Surrogate-model predictions

According to ML-estimated r2SCAN+rVV10, tetragonal Ta2Ni(101)/TiSi2(010) (Cmcm) has an interfacial work of separation of 4.73 J m-2.

At the ML-estimated r2SCAN+rVV10 level, the CaTiO3(001)/Ce(001) interface (remark: this method failed a lab check: a work of adhesion's change between two substrates) shows an interfacial work of separation of 2.03 J m-2.

At the ML-estimated r2SCAN+rVV10 level, cubic Bi2Ir2O7(111)/cubic YIr2(100) shows an interfacial work of separation of 2.85 J m-2.

At the ML-estimated r2SCAN+rVV10 level, hexagonal LaGa2(0001)/tetragonal PdHg(110) shows an interfacial work of separation of 2.36 J m-2.